Fm-3m TaC(100) on Fd-3m C(110) by ML-r2SCAN+rVV10 -> smallest cross-interface atomic separation 1.78 Å
BaCa4Te5 (space group I4/mmm) by ML-r2SCAN+rVV10 and r2SCAN -> absolute infrared intensity of the most intense band 1057 km/mol